crystal & space group & functional & index of refraction at 589 nm \\
\hline
CrFeNiO10TaTi & C2 & ML-r2SCAN+U shifted to the HSE06 gap & 3.0 \\
HoAsO4 & C2/c & ML-r2SCAN shifted to the HSE06 gap & 1.9 \\